Estimated by a model fitted to DFT

cubic CsPbBr₃(100)/orthorhombic LaYO₃(100) stack; ML-predicted r²SCAN+rVV10; interface separation energy 0.9 J m-2
tetragonal TaMoN(001)/hexagonal PdTe(10-11) stack; ML-predicted r²SCAN+rVV10; interface separation energy 1.7 J m-2
orthorhombic Mo₂C(010)/rhombohedral CsGeI₃(11-20) stack; ML-predicted r²SCAN+rVV10 (remark: this method failed a lab check: work of separation); interface separation energy 1.6 J m-2
monoclinic CoGe(110)/cubic NdSe(100) stack; ML-predicted r²SCAN+rVV10; interface separation energy 2 J m-2
monoclinic NbSb₂(10-1)/orthorhombic BaI₂(101) stack; ML-predicted r²SCAN+rVV10 (remark: this method failed a lab check: work of separation); interface separation energy 0.3 J m-2
orthorhombic IrGe(001)/TiO₂(101) (P4₂/mnm) stack; ML-predicted r²SCAN+rVV10 (remark: this method failed a lab check: work of separation); interface separation energy 1 J m-2
P63/mmc Ti2AlN(0001) on Pnma YF3(010); ML-predicted r²SCAN+rVV10 (remark: this method failed a lab check: work of separation); interface separation energy 1 J m-2
C15 YNi₂(110)/rhombohedral RbIO₃(11-20) stack; ML-predicted r²SCAN+rVV10 (remark: this method failed a lab check: work of separation); interface separation energy 4.3 J m-2